Surrogate-model predictions

According to surrogate r2SCAN+rVV10, CrB(010) grown on tetragonal YSi₂(001) has a work of separation W_sep of 5.57 J m⁻².
According to surrogate r2SCAN+rVV10, Pm-3m BaNbO3(111) on Pnma LaInO3(110) (remark: this method failed a lab check: work of separation) has a work of separation W_sep of 3.14 J m⁻².
At the surrogate r2SCAN+rVV10 level, Ga₂AsP(100) [zincblende (110)] grown on Bi₂SiO₅(100) shows a work of separation W_sep of 1.34 J m⁻².
According to surrogate r2SCAN+rVV10, Ba₂Bi₂O₅(100) grown on CuPN₂(110) has a work of separation W_sep of 1.73 J m⁻².
According to surrogate r2SCAN+rVV10, LaPd₃(110) grown on PdCoO₂(01-12) has a work of separation W_sep of 2.65 J m⁻².
At the surrogate r2SCAN+rVV10 level, TiTc(100) grown on AgI(111)B (remark: this method failed a lab check: work of separation) shows a work of separation W_sep of 1.78 J m⁻².
According to surrogate r2SCAN+rVV10, CuSe₂(010) grown on V₂C(010) has a work of separation W_sep of 2.88 J m⁻².
According to surrogate r2SCAN+rVV10, DyCl₃(001) grown on InAs(110) has a work of separation W_sep of 0.25 J m⁻².
At the surrogate r2SCAN+rVV10 level, Fd-3m LaRh2(100) on Fm-3m Ag(100) shows a work of separation W_sep of 2.29 J m⁻².
According to surrogate r2SCAN+rVV10, cubic TaN(100) grown on PtIn₂(110) has a work of separation W_sep of 1.68 J m⁻².
At the surrogate r2SCAN+rVV10 level, NbRu(101) grown on Rb₂HgO₂(001) (remark: this method failed a lab check: work of separation) shows a work of separation W_sep of 0.38 J m⁻².
According to surrogate r2SCAN+rVV10, AlB₂(10-12) grown on TiN(100) has a work of separation W_sep of 1.86 J m⁻².
According to surrogate r2SCAN+rVV10, CaAg(001) grown on NdPt₂(110) has a work of separation W_sep of 2.38 J m⁻².
At the surrogate r2SCAN+rVV10 level, TiTe₂(0001) grown on Zr₃AlN(021) shows a work of separation W_sep of 1.64 J m⁻².
According to surrogate r2SCAN+rVV10, Ti₃AlC₂(0001) grown on TaIr₃(111) has a work of separation W_sep of 5.27 J m⁻².
At the surrogate r2SCAN+rVV10 level, CaMoO₄(112) grown on ZnCO₃(10-14) shows a work of separation W_sep of 0.62 J m⁻².
At the surrogate r2SCAN+rVV10 level, Fe₃Si(110) grown on ZnSnF₆(01-12) (remark: this method failed a lab check: work of separation) shows a work of separation W_sep of 0.61 J m⁻².
At the surrogate r2SCAN+rVV10 level, C2/c Pd5B2(100) on P21/m Pt6Si5(001) shows a work of separation W_sep of 3.34 J m⁻².
According to surrogate r2SCAN+rVV10, Ta₂C(01-11) grown on ZrW₂(110) has a work of separation W_sep of 4.36 J m⁻².
At the surrogate r2SCAN+rVV10 level, YAg(111) grown on IrO₂(100) shows a work of separation W_sep of 6.07 J m⁻².
According to surrogate r2SCAN+rVV10, Cu₂GeTe₃(010) grown on CuAl₂(211) has a work of separation W_sep of 1.15 J m⁻².
At the surrogate r2SCAN+rVV10 level, Ti₃Se₄(10-10) grown on PbO(100) (remark: this method failed a lab check: work of separation) shows a work of separation W_sep of 0.79 J m⁻².
According to surrogate r2SCAN+rVV10, Ti₂O(10-10) grown on Ag₃Sn(001) has a work of separation W_sep of 3.45 J m⁻².
According to surrogate r2SCAN+rVV10, Co₂FeSi(111) grown on Si(111) (remark: this method failed a lab check: work of separation) has a work of separation W_sep of 4.49 J m⁻².
At the surrogate r2SCAN+rVV10 level, the LaAlO₃(11−20) (rhombohedral perovskite structure)–RuAl(110) interface (remark: this method failed a lab check: a work of adhesion's change between two substrates) shows a work of separation W_sep of 1.69 J m⁻².
At the surrogate r2SCAN+rVV10 level, the GeO₂(0001) (quartz structure)–La(001) interface (remark: this method failed a lab check: a work of adhesion's change between two substrates) shows a work of separation W_sep of 2.23 J m⁻².
At the surrogate r2SCAN+rVV10 level, Pnma Pt2Ge3(100) on P6/mmm YSi2(11-20) shows a work of separation W_sep of 2.32 J m⁻².
At the surrogate r2SCAN+rVV10 level, the TiO₂(101) (rutile structure)–Be(0001) interface (remark: this method failed a lab check: a work of adhesion's change between two substrates) shows a work of separation W_sep of 1.67 J m⁻².
At the surrogate r2SCAN+rVV10 level, Cmc21 K2Se3(010) on R-3 BaSnF6(01-12) shows a work of separation W_sep of 0.53 J m⁻².
At the surrogate r2SCAN+rVV10 level, CuSe₂(010) grown on SrO(100) (remark: this method failed a lab check: work of separation) shows a work of separation W_sep of 0.46 J m⁻².
At the surrogate r2SCAN+rVV10 level, Ti₃AlC(100) grown on GaGeTe(0001) (remark: this method failed a lab check: work of separation) shows a work of separation W_sep of 0.99 J m⁻².
At the surrogate r2SCAN+rVV10 level, the B-ended MgB₂(10−14) (aluminium diboride structure)–Rh(111) interface (remark: this method has passed no lab check, and failed one on pairs that react) shows a work of separation W_sep of 3.96 J m⁻².